# Predictions of a model fitted to DFT for possibly hypothetical materials

Within ML-r²SCAN, the (110) facet of LiS₃ (space group Imm2, No. 44) (from the bulk band edges) is found to have a VBM depth below vacuum of 5.40 eV.